{"compound": "barium hexafluoroplatinate(IV)", "space_group": "R3̄", "method": "ML-r²SCAN", "high-frequency relative permittivity": 2.7}
{"compound": "Ga4Te3Au4Se4S", "space_group": "Cc", "method": "ML-r2SCAN and r2SCAN+rVV10", "high-frequency relative permittivity": 9}
{"compound": "RbBeP₆N₁₁", "space_group": "I4̄m2", "method": "ML-HSE06", "high-frequency relative permittivity": 3.8}
{"compound": "SrMgZnN₂", "space_group": "I4mm", "method": "ML-HSE06", "high-frequency relative permittivity": 5.4}
{"compound": "C₂H₇MnO₈P", "space_group": "P2₁/c", "method": "ML-r²SCAN", "high-frequency dielectric constant ε_∞ (r2SCAN)": 2.6}
{"compound": "Nd₂Ga₂SeO₅", "space_group": "P3̄m1", "method": "ML-r²SCAN", "high-frequency dielectric constant ε_∞ (r2SCAN)": 5.1}
{"compound": "YCrO4F", "space_group": "C2/m", "method": "ML-r²SCAN", "high-frequency relative permittivity": 3.3}
{"compound": "KNiInF₆", "space_group": "P3̄1c", "method": "ML-r2SCAN+U and HSE06", "high-frequency relative permittivity": 2.0}